compound  theory  remark  formation energy [eV atom⁻¹]
amorphous Fe89Al11  ML-DFT-r2SCAN  a learned potential made the glass  0.05
glassy iron-aluminum-silicon-boron (57 at.% Fe, 21 at.% Al, 10 at.% Si and 12 at.% B)  ML-DFT-r2SCAN  a learned potential made the glass  -0.07
germanium-antimony-selenium-sulfur glass (10 at.% Ge, 37 at.% Sb, 10 at.% Se and 43 at.% S)  ML-r2SCAN+rVV10  a learned potential made the glass  -0.16
indium-tellurium glass (33 at.% In and 67 at.% Te)  ML-r2SCAN+rVV10  a learned potential made the glass  -0.24